Machine-learning estimates, not calculations

compound  symmetry  case  functional  result
monoclinic HfO2  P21/c  Be_Hf-N_i complex  ML-HSE06  binding energy with pair and constituents neutral 4.81 eV
wurtzite GaN  -  As on N's site next to interstitial Mn  ML-HSE06  stabilization energy of the pair in As_N(0) + Mn_i(+2) → As_N–Mn_i(+2) 0.35 eV
3C-SiC  -  arsenic replacing a carbon atom next to oxygen replacing a carbon atom  estimated HSE06  complex binding energy with E_F at mid-gap -0.8 eV
silicon  -  Se substituting for Si as a nearest neighbour of Ni at a site normally held by Si  surrogate HSE06  association energy for Ni_Si(0) + Se_Si(+1) → Ni_Si–Se_Si(+1) 1.36 eV